Estimated by a model fitted to DFT

Compound & Symmetry & System & Theory & Result \\
\hline
wurtzite AlN & P63mc & As on N's site next to interstitial Mn & ML-estimated HSE06 hybrid DFT & E_bind for (As_N–Mn_i)[+] formed from As_N[0] + Mn_i[+] (isolated defects minus complex) 0.54 eV \\
4H-SiC & P63mc & Si-vacancy pair (SiC–VSi) & ML-HSE06 hybrid DFT & E_bind for (Si_C–V_Si)[−] formed from Si_C[0] + V_Si[−] (isolated defects minus complex) 2.44 eV \\
zinc-blende GaAs & F-43m & Be on Ga's site next to interstitial K & ML-HSE06 hybrid DFT & E_bind for neutral defects (isolated defects minus complex) 1.72 eV \\
wurtzite BeO & - & Re-H pair (Re_Be–H_i) & surrogate HSE06 hybrid DFT & E_bind for (Re_Be–H_i)[2−] formed from Re_Be[−] + H_i[−] (isolated defects minus complex) 0.75 eV \\
A-type La2O3 & - & Cl-K pair (Cl_i–K_i) & surrogate HSE06 hybrid DFT & E_bind for Fermi level in the middle of the gap (isolated defects minus complex) 0.37 eV \\
h-BN & P63/mmc & Sn on B's site next to interstitial Li & surrogate HSE06 hybrid DFT & E_bind for (Sn_B–Li_i)[−] formed from Sn_B[−] + Li_i[0] (isolated defects minus complex) 2.09 eV \\
monoclinic HfO2 & P21/c & P-vacancy pair (PHf–VO) & ML-predicted HSE06 hybrid DFT & E_bind for Fermi level in the middle of the gap (isolated defects minus complex) 0.63 eV \\
bixbyite In2O3 & Ia-3 & S-O pair (S_O–O_i) & ML-predicted HSE06 hybrid DFT & E_bind for (S_O–O_i)[0] formed from S_O[0] + O_i[0] (isolated defects minus complex) 0.95 eV \\
InGaZnO4 & P2/m & Al-P pair (AlZn–PGa), alloy in an ordered configuration & surrogate HSE06 hybrid DFT & E_bind for (Al_Zn–P_Ga)[3+] formed from Al_Zn[+] + P_Ga[2+] (isolated defects minus complex) -0.55 eV \\
zinc-blende AlAs & F-43m & B on Al's site next to Mg on Al's site & ML-HSE06 hybrid DFT & E_bind for (B_Al–Mg_Al)[−] formed from B_Al[0] + Mg_Al[−] (isolated defects minus complex) 0.09 eV \\
monoclinic ZrO2 & P21/c & Cl-Li pair (Cl_O–Li_i) & estimated HSE06 hybrid DFT & E_bind for (Cl_O–Li_i)[+] formed from Cl_O[0] + Li_i[+] (isolated defects minus complex) 0.18 eV \\
α-Al2O3 & - & S-W pair (SO–WAl) & ML-predicted HSE06 hybrid DFT & E_bind for Fermi level at the conduction band minimum (isolated defects minus complex) 1.12 eV \\
rutile GeO2 & - & C-Y pair (CO–YGe) & estimated HSE06 hybrid DFT & E_bind for (C_O–Y_Ge)[+] formed from C_O[2+] + Y_Ge[−] (isolated defects minus complex) 1.44 eV \\
zincblende GaP & F-43m & Mg-Na pair (MgGa–NaGa) & ML-predicted HSE06 hybrid DFT & E_bind for (Mg_Ga–Na_Ga)[0] formed from Mg_Ga[−] + Na_Ga[0] + h⁺ (isolated defects minus complex) 0.42 eV \\
B4 ZnO & - & Ti-Cu pair (Ti_Zn–Cu_i) & ML-estimated HSE06 hybrid DFT & E_bind for neutral defects (isolated defects minus complex) -0.13 eV \\
ZrSiO4 & I41/amd & Mn-Si pair (MnSi–SiO) & ML-estimated HSE06 hybrid DFT & E_bind for (Mn_Si–Si_O)[3+] formed from Mn_Si[−] + Si_O[4+] (isolated defects minus complex) 4.77 eV \\
cubic Sc2O3 & Ia-3 & S-Ti pair (SO–TiSc) & estimated HSE06 hybrid DFT & E_bind for (S_O–Ti_Sc)[−] formed from S_O[0] + Ti_Sc[−] (isolated defects minus complex) 0.67 eV \\
HfSiO4 & I41/amd & As-B pair (AsHf–BHf) & surrogate HSE06 hybrid DFT & E_bind for (As_Hf–B_Hf)[2+] formed from As_Hf[+] + B_Hf[+] (isolated defects minus complex) 0.29 eV \\
diamond cubic Si & - & H at an interstitial site complexed with vanadium at an interstitial site & ML-predicted HSE06 hybrid DFT & E_bind for (H_i–vanadium_i)[+] formed from H_i[0] + vanadium_i[+] (isolated defects minus complex) 1.86 eV \\
alpha-quartz SiO2 & - & Sc-Na pair (Sc_Si–Na_i) & ML-estimated HSE06 hybrid DFT & E_bind for (Sc_Si–Na_i)[+] formed from Sc_Si[0] + Na_i[+] (isolated defects minus complex) 0.59 eV \\
cubic InP & F-43m & Ga-Mg pair (GaIn–MgIn) & estimated HSE06 hybrid DFT & E_bind for neutral defects (isolated defects minus complex) -0.01 eV \\
β-Si3N4 & - & P-on-Si substitution complexed with vanadium at an interstitial site & surrogate HSE06 hybrid DFT & E_bind for (P_Si–vanadium_i)[−] formed from P_Si[−] + vanadium_i[0] (isolated defects minus complex) 2.69 eV \\
wurtzite GaN & P63mc & Si-Fe pair (Si_Ga–Fe_i) & surrogate HSE06 hybrid DFT & E_bind for (Si_Ga–Fe_i)[+] formed from Si_Ga[+] + Fe_i[0] (isolated defects minus complex) 0.06 eV \\
2H-WSe2 & P63/mmc & C-Ga pair (CW–GaSe) & ML-predicted HSE06 hybrid DFT & E_bind for (C_W–Ga_Se)[0] formed from C_W[0] + Ga_Se[0] (isolated defects minus complex) 1.14 eV \\